P42/mnm magnesium fluoride (101) on Pnma scandium fluoride (010) | ML-r2SCAN+rVV10 with HSE06 band edges | VBO (film − the substrate) 0.54 eV
La2Ni3/N-terminated diamond(001) stack | ML-r2SCAN with HSE06 band edges (remark: this method failed a lab check) | φ_Bn 3.47 eV
Cr7N in P-1, no. 2, Cr–N antisite pair, charge: 0 | ML-DFT (r2SCAN) | formation energy of a close antisite pair 4.87 eV
AlCd2AgS4 in I-42m, no. 121, Al on the Cd site (Al_Cd), growth conditions giving the lowest defect formation energy | ML-r2SCAN with HSE06 band edges (remark: further charges may be stable) | formation energy with the Fermi level at midgap 0.13 eV
TiGa3/diamond(111) stack | ML-r2SCAN with HSE06 band edges (remark: this method failed a lab check) | φ_Bn 4.05 eV
Ir6NbMg5 in Immm, no. 71, (112) facet | ML-DFT (r2SCAN) | E_surf 2.13 J/m2
ZnPt on amorphous HfO2 | ML-DFT (r2SCAN) (remark: a learned potential made the glass; this method failed a lab check) | metal gate effective work function 4.29 eV
LaGe7N12 in R-3, no. 148 | ML-r2SCAN+rVV10, quasi-harmonic to first order | r2SCAN-calculated average linear thermal expansivity at T = 300 K 4.5 10⁻⁶/K
AlGaRh2 in Fm-3m, no. 225 | ML-DFT (r2SCAN) | ω_p 4.97 eV
single-layer indium monoselenide/molybdenum(100) | ML-r2SCAN+rVV10 with HSE06 band edges (remark: this method failed a lab check) | φ_Bn 1.05 eV
TaAg3Se4 in Pmn21, no. 31, Ta–Se antisite pair, charge: 0 | ML-DFT (r2SCAN) | formation energy of a close antisite pair 6.83 eV
BaBe2WN4 in P31c | ML-DFT (r2SCAN) | estimated energy gap 2.59 eV
Sn12Ge11OsO48 in Cmmm, no. 65 | ML-DFT (r2SCAN) | ε_∞ (r2SCAN) 4.46
Cd3MgBa3S28 in P21/m, no. 11, Cd on the S site (Cd_S) | ML-DD-RSH-CAM (remark: further charges may be stable) | E(0/-) - E_VBM 2.40 eV
AlxGa1−xAs (x = 0.1875)/InxAl1−xAs (x = 0.375) interface on a (001) InP substrate | ML-HSE06 + SOC (remark: this method failed a lab check) | VBO (first layer − the second layer) 0.37 eV
Al2Sr2Se5 in C2/c, no. 15 | ML-DFT (r2SCAN) | ΔH_f -1.63 eV per atom
Cu3Au(111) on BaF2(111) (fluorite structure) | ML-r2SCAN+rVV10 with HSE06 band edges | φ_Bn 3.69 eV
CaCd2V2O18P4 in Pmc21, no. 26 | ML-r2SCAN+U | effective mass of holes 6.2 m_0
KFr4Br5 in I4/m, no. 87 | ML-r2SCAN+rVV10 | shear modulus 5.8 GPa
I4/m barium calcium tungstate (112) on Fd-3m germanium(100), lattice match 2 | ML-r2SCAN+rVV10 with HSE06 band edges | VBO (film − the substrate) -3.86 eV
NaY16Cu15Sb32 in I-42m | ML-DFT (r2SCAN) | estimated energy gap 0.00 eV
Cd3Nd2Sb4 in Cmcm, no. 63 | ML-r2SCAN+rVV10 (remark: 4f levels left out) | estimated energy gap 0.00 eV
Ga3CdY2Ge in P-3m1, no. 164 | ML-DFT (r2SCAN) | ΔH_f -0.57 eV per atom
α-FeSi2 on GaN(000-1) | ML-DFT (r2SCAN) | specific interfacial energy 0.89 J/m2
Nb2KO4 in Pmmn, no. 59 | ML-DFT (PBEsol) | bulk modulus B 87 GPa
GaTa4YN2O10 in P2, no. 3 | ML-DFT (r2SCAN) | ΔH_f -2.78 eV per atom
Li(110) on N-ended TaN(10−12) (tungsten carbide structure) | ML-r2SCAN+rVV10 (remark: this method failed a lab check) | interfacial cleavage energy 2.39 J/m2
amorphous Te89Zn11 oxide | ML-r2SCAN+rVV10 (remark: a learned potential made the glass) | material density 5.57 g/cm3
Pt8SnNp8Mg7O48 in P-1, no. 2, O vacancy (V_O) | ML-hybrid DFT (HSE06) (remark: further charges may be stable) | E(+/0) - E_VBM 1.20 eV
Bi2Rb3Cs3O6 in R3m, no. 160 | ML-DFT (r2SCAN) | bulk modulus B 21.2 GPa
GaAs0.375Sb0.625/In0.375Al0.625As on Al0.4375Ga0.5625Sb(001) | ML-HSE06 + SOC (remark: this method failed a lab check) | CBO (second layer − the first layer) 0.26 eV
Ta2CrN in P4/nmm, no. 129, (001) facet | ML-DFT (r2SCAN) | E_surf 1.72 J/m2